Surrogate-model predictions

I4/mmm VNi3(101) on P63mc BeO(11-20)
functional: ML-predicted r2SCAN+rVV10
remark: this method failed a lab check: work of separation
W_sep: 1.81 J m-2

I4/mcm Mo5Si3(100) on P6/mmm LaZn5(11-21)
functional: ML-predicted r2SCAN+rVV10
W_sep: 3.54 J m-2

IrGe(101) on ThCl₄(001)
functional: ML-predicted r2SCAN+rVV10
remark: this method failed a lab check: work of separation
W_sep: 0.53 J m-2

PtCoO₂(0001) on CaAg(111)
functional: ML-predicted r2SCAN+rVV10
W_sep: 4.28 J m-2

Si₂N₂O(100) on PdF₄(100)
functional: ML-predicted r2SCAN+rVV10
W_sep: 3.31 J m-2

YbSi₂(10-11) on Mg(0001)
functional: ML-predicted r2SCAN+rVV10
W_sep: 1.32 J m-2

interface between CuPd(110) and B-terminated TaB₂(0001)
functional: ML-predicted r2SCAN+rVV10
remark: this method has passed no lab check, and failed one on pairs that react
W_sep: 3.48 J m-2

Ag(111) on TiO2-ended SrTiO3(001) (cubic perovskite structure)
functional: ML-predicted r2SCAN+rVV10
remark: this method failed a lab check: a work of adhesion's change between two substrates
W_sep: 0.86 J m-2

ZrW₂(100) on MgSiAs₂(001)
functional: ML-predicted r2SCAN+rVV10
remark: this method failed a lab check: work of separation
W_sep: 3.39 J m-2

cubic TaN(100) on MnSb(10-11)
functional: ML-predicted r2SCAN+rVV10
W_sep: 1.89 J m-2

NbIr₃(100) on cubic ZrO₂(110)
functional: ML-predicted r2SCAN+rVV10
remark: this method failed a lab check: work of separation
W_sep: 2.35 J m-2

MnPt(101) on Nb₅Te₄(110)
functional: ML-predicted r2SCAN+rVV10
W_sep: 1.59 J m-2